# Neural-network predictions for materials that may not exist (not simulated directly)

We ran ML-HSE06 on tetragonal Sr3MgAl6Ga8 (space group P-4m2) and found that its estimated E_g is 0.00 eV.
We ran ML-r²SCAN on TmNiAl (space group P-62m) and found that its free-carrier plasma frequency is 4.17 eV.
We ran ML-r²SCAN on orthorhombic BaLi6Zn2Sb5 (space group I222) and found that its estimated E_g is 0.00 eV.
We ran ML-r2SCAN+rVV10 on the Tl(10-10)/1L SnS2 junction and found that its unrelaxed W_sep is 0.54 J/m².
When trigonal Na14P2O3N6 (space group P-3) is calculated with ML-r²SCAN, the modulus of rigidity (G) is 30.7 GPa.
We ran ML-r²SCAN on tetragonal MgRuGe (space group I4mm) and found that its ΔE_f is -0.27 eV/atom.
When interstitial H in LuSe2 (space group C2/m) is calculated with ML-r²SCAN (remark: further charges may be stable), the (+/0) CTL above the VBM is 0.90 eV.
We ran ML-HSE06 on the point defect Cu_{i} in rhombohedral MgTiO3 (space group R-3) (remark: further charges may be stable) and found that its (+/0) CTL above the VBM is 4.46 eV.
We ran ML-r²SCAN on HfZr5Zn4 (space group P4mm) and found that its ΔE_f is -0.23 eV/atom.
We ran ML-r²SCAN on TbCoGeCl2 (space group P63/mmc) and found that its resistivity ρ at 300 K is 78 micro-ohm cm.
We ran ML-r2SCAN+rVV10 on rutile-structured TiO2(110) covered by Y(0001) (remark: this method failed a lab check) and found that its separation work is 3.65 J/m².
When LaGa0.5Lu0.5O3/SrTiO3 on YInO3(001) is calculated with an ML model of a dielectric-dependent hybrid+SOC (remark: this method failed a lab check), the conduction band offset of the second layer with respect to the first layer is -3.09 eV.
When the point defect Vac_{Zn}^{0} in orthorhombic CaZn2Sr (space group Pmma) (zinc chemical potential at its upper limit) is calculated with ML-r²SCAN, the energy of formation is 0.75 eV.
When Pna21 CdP2(010) on C2/c Nb2O5(100) is calculated with ML-r2SCAN+rVV10 with HSE06 band edges, the valence band offset of the film with respect to the substrate is 3.27 eV.
We ran ML-GGA-PBEsol on tetragonal KTa2In (space group P4/nmm) and found that its ΔE_f is 0.10 eV/atom.
We ran ML-r2SCAN, quasi-harmonic to first order on orthorhombic In2AlP3 (space group Imm2) and found that its mean linear thermal expansion coefficient at 300 K from r2SCAN is 4.5 ×10⁻⁶ K⁻¹.